{"compound": "HgIn2GeAs4", "space_group": "I-4", "system": "(102) surface", "method": "ML-r2SCAN+rVV10", "γ_surf [J m-2]": 0.7}
{"compound": "Cu2F3Ga2Se2Cl6", "space_group": "P-1", "method": "ML-HSEsol", "remark": "without LO-TO splitting", "highest Γ-point phonon frequency [1/cm]": 581}
{"compound": "a-Si0.86Ca0.09La0.05O1.44N0.3", "method": "ML-r2SCAN+rVV10", "remark": "a learned potential made the glass", "formation energy per atom [eV/atom]": -2.7}
{"compound": "film of LaCo5 on GaN(0001)", "method": "ML-r2SCAN with HSE06 band edges", "remark": "this method failed a lab check", "barrier height ΦBn [eV]": 0.8}
{"compound": "Sb4Co2O", "space_group": "Fd-3m", "method": "ML-r2SCAN", "compression modulus [GPa]": 101}
{"compound": "a-Al0.72Si0.23La0.05O1.13N0.32", "method": "ML-r2SCAN+rVV10", "remark": "a learned potential made the glass", "density [g/cm^3]": 3.3}
{"compound": "InP0.9375Sb0.0625/In0.4375Ga0.5625As on Ge(001)", "method": "ML-HSE06 with spin–orbit coupling", "remark": "this method failed a lab check", "VBO (InP0.9375Sb0.0625 − In0.4375Ga0.5625As) [eV]": -0.2}
{"compound": "SrO(100)/Sr3P2O8(01-12) heterostructure", "method": "ML-r2SCAN+rVV10 with HSE06 band edges", "VBO (SrO − Sr3P2O8) [eV]": 2.0}
{"compound": "Co2ScLa8Si5", "space_group": "P-43m", "method": "ML-r2SCAN", "compression modulus [GPa]": 57}
{"compound": "junction between InAs and InAs0.1875P0.8125, pseudomorphic on GaAs(001)", "method": "ML-HSE06 with spin–orbit coupling", "remark": "this method failed a lab check", "CBO (InAs0.1875P0.8125 − InAs) [eV]": 0.4}
{"compound": "film of Ni3Ga on AlGaN2(0001)", "method": "ML-r2SCAN with HSE06 band edges", "remark": "this method failed a lab check", "barrier height ΦBn [eV]": 2.1}
{"compound": "a-ZrO2–Nb2O5–HfO2 (66.2 mol% ZrO2, 29.9 mol% Nb2O5, 3.9 mol% HfO2)", "method": "ML-r2SCAN", "remark": "a learned potential made the glass", "εs": 23}
{"compound": "a-In2O3-SnO2-ZnO (molar ratio 69.5:16.9:13.6)", "method": "ML-r2SCAN", "remark": "a learned potential made the glass", "εs": 16}
{"compound": "Sr3Li4SiMo9Se2", "space_group": "C2/m", "method": "ML-r2SCAN", "predicted band gap [eV]": 0.0}
{"compound": "YVO4", "space_group": "I41/amd", "method": "ML-r2SCAN+rVV10", "compression modulus [GPa]": 146}
{"compound": "C8H18Cu2I2N2", "space_group": "P21/c", "method": "ML-HSE06", "predicted band gap [eV]": 4.2}